* MoO₂I₂ in No. 9: ML-r2SCAN+rVV10 and r2SCAN largest shear thickness coupling k2 33.2 %